Within ML-r2SCAN+rVV10, monolayer WS2 on VS2 is found to have a unrelaxed work of separation of 0.32 J/m². a Pd(100) contact to monolayer Bi<sub>2</sub>Te<sub>3</sub> was studied in ML-r2SCAN+rVV10, where its unrelaxed work of separation equals 2.42 J/m². Within ML-r2SCAN+rVV10, a VSe<sub>2</sub> contact to monolayer GaTe is found to have a unrelaxed work of separation of 0.26 J/m². an AuIn<sub>2</sub>(111) contact to monolayer WSe<sub>2</sub> was studied in ML-r2SCAN+rVV10, where its unrelaxed work of separation equals 0.39 J/m². Within ML-r2SCAN+rVV10, monolayer PtSe2 on Rh(110) is found to have a unrelaxed work of separation of 1.98 J/m². an Y(10-10) contact to monolayer WS<sub>2</sub> was studied in ML-r2SCAN+rVV10, where its unrelaxed work of separation equals 1.78 J/m². Within ML-r2SCAN+rVV10, an Y(0001) contact to monolayer GeS is found to have a unrelaxed work of separation of 4.75 J/m². a MoSi<sub>2</sub>(110) contact to monolayer PtSe<sub>2</sub> was studied in ML-r2SCAN+rVV10, where its unrelaxed work of separation equals 1.13 J/m². Within ML-r2SCAN+rVV10, a ZrC(100) contact to monolayer GaS is found to have a unrelaxed work of separation of 0.50 J/m². monolayer PtSe2 on NbS2 was studied in ML-r2SCAN+rVV10, where its unrelaxed work of separation equals 0.32 J/m². Within ML-r2SCAN+rVV10, a Mo(110) contact to monolayer WSSe (S side down) is found to have a unrelaxed work of separation of 1.61 J/m². Within ML-r2SCAN+rVV10, an IrTe<sub>2</sub> contact to monolayer SnO is found to have a unrelaxed work of separation of 0.32 J/m². Within ML-r2SCAN+rVV10, a PtTe contact to monolayer MoSSe (S side down) is found to have a unrelaxed work of separation of 0.34 J/m². a Pb(100) contact to monolayer ZrNCl was studied in ML-r2SCAN+rVV10, where its unrelaxed work of separation equals 0.28 J/m². Within ML-r2SCAN+rVV10, monolayer InSe on Pt(110) is found to have a unrelaxed work of separation of 1.31 J/m². a Zr(10-10) contact to monolayer SnSe was studied in ML-r2SCAN+rVV10, where its unrelaxed work of separation equals 4.35 J/m². Within ML-r2SCAN+rVV10, an Ag(110) contact to monolayer GeS is found to have a unrelaxed work of separation of 0.88 J/m². Within ML-r2SCAN+rVV10, monolayer PtSe2 on RuAl(110) is found to have a unrelaxed work of separation of 1.81 J/m². Within ML-r2SCAN+rVV10, a Ta<sub>2</sub>Se contact to monolayer MoTe<sub>2</sub> is found to have a unrelaxed work of separation of 0.34 J/m². Within ML-r2SCAN+rVV10, a Re(10-10) contact to monolayer HfSe<sub>2</sub> is found to have a unrelaxed work of separation of 1.58 J/m². Within ML-r2SCAN+rVV10, a Hf(0001) contact to monolayer GaSe is found to have a unrelaxed work of separation of 4.26 J/m². Within ML-r2SCAN+rVV10, an Al(110) contact to monolayer HfSe<sub>2</sub> is found to have a unrelaxed work of separation of 0.64 J/m². a Mg(0001) contact to monolayer antimonene was studied in ML-r2SCAN+rVV10, where its unrelaxed work of separation equals 0.48 J/m². Within ML-r2SCAN+rVV10, a TiN(100) contact to monolayer ZrNCl is found to have a unrelaxed work of separation of 0.80 J/m². a NiSi<sub>2</sub>(111) contact to monolayer SnSe was studied in ML-r2SCAN+rVV10, where its unrelaxed work of separation equals 0.98 J/m². a HfTe<sub>2</sub> contact to monolayer SnO was studied in ML-r2SCAN+rVV10, where its unrelaxed work of separation equals 0.20 J/m². a Zn(0001) contact to monolayer Sb<sub>2</sub>Te<sub>3</sub> was studied in ML-r2SCAN+rVV10, where its unrelaxed work of separation equals 0.49 J/m². Within ML-r2SCAN+rVV10, an Ag(110) contact to monolayer h-BN is found to have a unrelaxed work of separation of 0.39 J/m². a Sn(100) contact to monolayer BiOI was studied in ML-r2SCAN+rVV10, where its unrelaxed work of separation equals 0.30 J/m². monolayer MoS2 on RuO2(110) was studied in ML-r2SCAN+rVV10, where its unrelaxed work of separation equals 0.41 J/m². Within ML-r2SCAN+rVV10, a Fe(110) contact to monolayer GaS is found to have a unrelaxed work of separation of 1.14 J/m². a Ca<sub>2</sub>N contact to monolayer MoSi<sub>2</sub>N<sub>4</sub> was studied in ML-r2SCAN+rVV10, where its unrelaxed work of separation equals 0.88 J/m².